Calculated results with some random noise added

Compound & System & Method & Donor level (+/0) above E$_{v}$ [eV] \\
\hline
Si & complex formed by a substitutional B atom and the vacancy (B$_\text{Si}$–V$_\text{Si}$) & approximate HSE06 hybrid DFT & 0.03 \\